# Surrogate-model predictions (not first-principles results)

compound & symmetry & case & method & mean of the two principal surface stresses (tension positive) [N/m] \\
\hline
Sc-Rh-Fe compound ScRhFe$_{2}$ & Cmmm, #65 & (111) face & ML-r2SCAN meta-GGA & 1.81 \\
samarium cobalt carbide (SmCoC$_{2}$) & Amm2, #38 & (100) face & ML-r2SCAN meta-GGA & 0.79 \\
Nd$_{2}$YSi$_{3}$Ag$_{3}$As$_{6}$ & P1, #1 & (321) face & ML-r2SCAN meta-GGA & 0.93 \\
Cu2MnGe & Fm-3m & (100) surface & ML-r2SCAN meta-GGA & 1.51 \\
aluminum zirconium sulfide (AlZr$_{4}$S$_{8}$) & F-43m, #216 & (511) face & ML-r2SCAN meta-GGA & 0.42 \\
Ni-Sn compound NiSn$_{4}$ & Ccce, #68 & (001) face & ML-r2SCAN meta-GGA & 0.28 \\
Ra$_{4}$ErNb$_{4}$ClO$_{15}$ & C222$_{1}$, #20 & (310) face & ML-r2SCAN meta-GGA & 0.36 \\
SrTbBS$_{4}$ & P2$_{1}$/m, #11 & (110) face & ML-r2SCAN meta-GGA & 0.67 \\
Zr$_{6}$SiSb$_{2}$ & P-62m, #189 & (10-10) face & ML-r2SCAN meta-GGA & 1.14 \\
Ca$_{4}$AsNS & I4mm, #107 & (110) face & ML-r2SCAN meta-GGA & 0.56 \\
BaAu2GeTe4 & I222 & (001) surface & ML-r2SCAN+rVV10 & 0.66 \\
LaMnPO & P4/nmm, #129 & (100) face & ML-r2SCAN meta-GGA & -0.06 \\
Hf$_{12}$Ta$_{4}$Co$_{6}$C$_{3}$N & C2/m, #12 & (11-1) face & ML-r2SCAN meta-GGA & 1.88 \\
Cu-Hf-Sn compound Cu$_{2}$HfSn & Fm-3m, #225 & (110) face & ML-r2SCAN meta-GGA & 3.17 \\
SbS$_{2}$ & Pnnm, #58 & (101) face & ML-r2SCAN meta-GGA & 0.18 \\
manganese tin fluoride (MnSnF$_{6}$) & R-3, #148 & (10-14) face & ML-r2SCAN+U & 0.29 \\